# Machine-learning estimates for possibly hypothetical materials (not simulated directly)

## RbAuTe2 in Ima2
ML-HSEsol results
predicted band gap: 0.97 eV

## Ta5Si3 on top of SiGe(001)
ML-r2SCAN with HSE06 band edges results
remark: this method failed a lab check
electron barrier height: 0.65 eV

## amorphous Zr33Hf31La20Ge16 oxynitride with 40% N
ML-r2SCAN with HSE06's shift results
remark: a learned potential made the glass; this method failed a lab check
predicted E_Tauc: 3.37 eV

## MgAl2Te3Se in P1
ML-HSE06 hybrid DFT results
predicted band gap: 2.91 eV

## InScRh2 in #123
ML-r2SCAN meta-GGA results
shear modulus of elasticity: 71 GPa

## bilayer CuSbAs2S6
ML-r2SCAN+rVV10 results
remark: this method failed a lab check
work of separation: 0.305 J/m2

## CrSnPO6 in P312
ML-r2SCAN+U results
predicted band gap: 2.52 eV

## amorphous Ba60Zr40 oxide
ML-r2SCAN with HSE06's shift results
remark: a learned potential made the glass; this method failed a lab check
predicted E_Tauc: 4.84 eV